Surrogate-model predictions for known or invented materials

Calculations on KCuCO3 [Ibca] with ML-HSE06 hybrid DFT yield an electronic permittivity of 2.69.
Calculations on non-crystalline La7Ge19Se74 with ML-r²SCAN+rVV10 (remark: a learned potential made the glass) yield a density of 4.44 g/cm³.
With ML-r²SCAN+rVV10, we obtain for a Tl(10-10) contact to HfSe2 monolayer a unrelaxed work of separation of 0.48 J/m².
With ML-r2SCAN meta-GGA, we obtain for an Os3Pt gate on a-ZrO2 (remark: a learned potential made the glass; this method failed a lab check) an effective work function of 4.66 eV.
With ML-r2SCAN meta-GGA, we obtain for calcium in nickel at 650 K a free energy of segregation to grain boundaries of -1.61 eV.
With ML-r²SCAN+rVV10 with HSE06 band edges, we obtain for the Ti-terminated PbTiO3(100) (tetragonal perovskite structure)/RuAl(110) interface an electron barrier of 0.73 eV.
Calculations on SP3 [Im-3, no. 204] with ML-r2SCAN meta-GGA yield a bulk modulus of 31.1 GPa.
With ML-r²SCAN+rVV10, we obtain for Cu2MnHfS4 (111) [Cc, no. 9] (from the bulk band edges) an ionization potential of 5.38 eV.
With ML-r2SCAN meta-GGA, we obtain for a-W78Al14Ni8 (remark: a learned potential made the glass) a density of 16.08 g/cm³.
With ML-r2SCAN meta-GGA, we obtain for Th2N3H (01-12) [P3m1, no. 156] a surface energy of 1.05 J/m².
Calculations on the (111) surface of FeNi5Si [P4/mmm] with ML-r2SCAN meta-GGA yield a surface energy of 2.30 J/m².
Calculations on a Sb substitutional on Se (Sb_Se) in Rb4Th2(P2Se6)3 [P-1, no. 2] with ML-r²SCAN+rVV10 with HSE06 band edges (remark: further charges may be stable) yield a transition level above valence band (0/-1) of 1.22 eV.
With ML-r²SCAN+rVV10, we obtain for Pnnm CrB4(101) on P63/mmc CuScO2(10-10) (remark: this method failed a lab check) a work of separation of 1.50 J/m².
Calculations on a MgTa gate on a-ZrO2 with ML-r2SCAN meta-GGA (remark: a learned potential made the glass) yield a unrelaxed work of separation of 2.10 J/m².
Calculations on a Zn substitutional on Ga (Zn_Ga) in SrGa2Ge2O8 [P2_1/c, no. 14] (in the growth that favours it most) with ML-r²SCAN with HSE06 band edges (remark: further charges may be stable) yield a formation energy with Fermi level in mid gap of 1.39 eV.
Calculations on the β-Al1.25In0.5Ga0.25O3/β-Al0.5In0.25Ga1.25O3 heterojunction on a (010) β-Al1.5Ga0.5O3 substrate with an ML model of a dielectric-dependent hybrid with spin–orbit coupling (remark: this method failed a lab check) yield a hole barrier from the first layer into the second of -0.21 eV.
With ML-r²SCAN+rVV10, we obtain for Cu(111) on LiF(001) (rock salt structure) (remark: this method failed a lab check) a work of separation of 0.37 J/m².
With ML-r²SCAN+rVV10 with HSE06 band edges, we obtain for P-1 Nb2Se9(001) on Fm-3m GeTe(100) a valence offset (film less substrate) of -1.13 eV.
Calculations on Ba9Ca2MgTi12O36 [Im-3m, no. 229] with ML-HSE06 hybrid DFT yield an estimated band gap of 3.34 eV.
With an ML model of a learned potential, we obtain for non-crystalline Y0.55Al0.45O0.93N0.38 a density of 4.31 g/cm³.
With an ML model of a learned potential, we obtain for amorphous La64Si36 oxynitride with 30% N a density of 5.30 g/cm³.
Calculations on Y4Ga2O [Cmce, no. 64] with ML-r²SCAN+U yield a bulk modulus of 73 GPa.
With ML-r²SCAN+rVV10 with HSE06 band edges, we obtain for the LaPO4(001) (monazite structure)/AgMg(110) interface an electron barrier of 2.26 eV.
With ML-r²SCAN+rVV10, we obtain for the (010) surface of NaSnS3 [P-1] a surface energy of 0.28 J/m².
With ML-r²SCAN+rVV10 and HSE06, we obtain for Mg5MnPbSe8 [P-1] a static dielectric constant of 25.6.
With ML-r²SCAN+rVV10, we obtain for Ba2PtS3 [Immm, no. 71] a formation energy of -1.73 eV per atom.
Calculations on oxygen in tantalum at 650 K with ML-r2SCAN meta-GGA yield a free energy of segregation to grain boundaries of -1.37 eV.
Calculations on an Ir3Bi gate on a-HfO2 with ML-r2SCAN meta-GGA (remark: a learned potential made the glass; this method failed a lab check) yield an effective work function of 4.45 eV.
With ML-r2SCAN meta-GGA, we obtain for Ta2NiSb2MoO12 (100) [P-1, no. 2] an ionization potential of 6.31 eV.
With ML-HSE06 hybrid DFT, we obtain for Be19CrO20 [P-3m1, no. 164] an estimated band gap of 2.86 eV.
Calculations on the Mo3Ge/Ge(100) interface with ML-r²SCAN with HSE06 band edges (remark: this method failed a lab check) yield an electron barrier of 0.61 eV.
With ML-r2SCAN meta-GGA, we obtain for non-crystalline (SiO2)0.744(K2O)0.152(P2O5)0.067(HfO2)0.037 (remark: a learned potential made the glass) a static dielectric constant of 5.40.